Surrogate-model predictions

Crystal, Space group, Case, Theory, Result
anatase (titanium(IV) oxide), -, substitutional Al impurity at the Ti site complexed with a substitutional Hf impurity at the Ti site, ML-predicted HSE06 hybrid DFT, association energy (isolated defects minus complex) for Al_Ti^• + Hf_Ti^× ⇌ (Al_Ti-Hf_Ti)^• 0.12 eV
low quartz (silicon(IV) oxide), -, Cu at an interstitial site complexed with interstitial O, surrogate HSE06 hybrid DFT, association energy (isolated defects minus complex) for Fermi level at the valence band maximum -0.6 eV
antiferrodistortive strontium titanium trioxide, -, substitutional As impurity at the O site complexed with a substitutional In impurity at the Ti site, ML-estimated HSE06 hybrid DFT, association energy (isolated defects minus complex) for As_O^• + In_Ti′ ⇌ (As_O-In_Ti)^× 0.09 eV
platinum, #225, "diffusion of Pt-site Sc via Pt vacancies, fcc", ML-estimated r2SCAN meta-GGA, migration barrier 1.43 eV